Estimated by a model fitted to DFT

Task: estimate the ML-estimated r²SCAN+rVV10 result for I41/amd TbPO4(100) on P-3m1 CaMg2N2(0001).
Answer: W_sep 1 J m⁻²

Q: What does ML-estimated r²SCAN+rVV10 give for orthorhombic SrNbO3(010) with a pyrite-type CuS2(110) overlayer?
A: The W_sep is 1.9 J m⁻².

Q: What does ML-estimated r²SCAN+rVV10 give for La(001) on TaN-ended TaN(0001) (ε-TaN structure) (remark: this method has passed no lab check, and failed one on pairs that react)?
A: The W_sep is 3.4 J m⁻².

Task: estimate the ML-estimated r²SCAN+rVV10 result for Na(110) on SiO2(110) (rutile structure) (remark: this method failed a lab check: a work of adhesion's change between two substrates).
Answer: W_sep 1 J m⁻²